Surrogate-model predictions

{"formula": "Pnma YF3(010) with a Fm-3m Ag(111) overlayer", "xc": "ML-predicted r²SCAN+rVV10", "remark": "this method failed a lab check: work of separation", "work of separation [J/m²]": 0.38}